Calculated results with some random noise added

wurtzite GaN (P63mc), As on N's site next to Mg on Ga's site by approximate HSE06 hybrid DFT (remark: As_N–Mg_Ga can rearrange into a lower defect) -> Eb (positive if bound) for As_{N}¹⁺ + Mg_{Ga}¹⁻ -> (As_{N}-Mg_{Ga})⁰ 0.65 eV
monoclinic ordered Hf₀.₅Zr₀.₅O₂ (Pc), fluorine–aluminum complex (F_{O}–Al_{Hf}), atomically ordered alloy by approximate HSE06 hybrid DFT -> (1+/0) thermodynamic transition level above the valence band edge 0.35 eV
zinc-blende gallium monoarsenide (F-43m), selenium–beryllium complex (Se_{As}–Be_{Ga}) by approximate HSE06 hybrid DFT -> Eb (positive if bound) for Fermi energy at the valence band edge 0.42 eV
4H-carborundum, scandium–boron complex (Sc_{Si}–B_{C}) by approximate HSE06 hybrid DFT (remark: B_C–Sc_Si can rearrange into a lower defect) -> (1-/2-) thermodynamic transition level above the valence band edge 2.6 eV
monoclinic hafnium dioxide (P2₁/c), tin–lutetium complex (Sn_{Hf}–Lu_{Hf}) by approximate HSE06 hybrid DFT -> Eb (positive if bound) for Lu_{Hf}¹⁻ + Sn_{Hf}⁰ -> (Lu_{Hf}-Sn_{Hf})¹⁻ 0.14 eV
wurtzite zinc monoxide, indium–indium complex (In_{Zn}–In_{Zn}) by approximate HSE06 hybrid DFT -> Eb (positive if bound) for neutral pair from neutral constituents -0.32 eV
hexagonal lanthanum(III) oxide (P-3m1), silicon–germanium complex (Si_{La}–Ge_{La}) by approximate HSE06 hybrid DFT (remark: some electrons of Ge_La–Si_La(-4) may be the host's own; Ge_La–Si_La(-4) may not be converged; the host may rearrange around Ge_La–Si_La(-4)) -> (2-/4-) thermodynamic transition level above the valence band edge 5.45 eV
α-quartz germanium oxide (P3₁21), vacancy–silicon complex (V_{Ge}–Si_{Ge}) by approximate HSE06 hybrid DFT (remark: Si_Ge–v_Ge(0) has rearranged away from the named sites; the host may rearrange around Si_Ge–v_Ge(0); the host may rearrange around Si_Ge–v_Ge(-2); Si_Ge–v_Ge can rearrange into a lower defect) -> (0/2-) thermodynamic transition level above the valence band edge 3.86 eV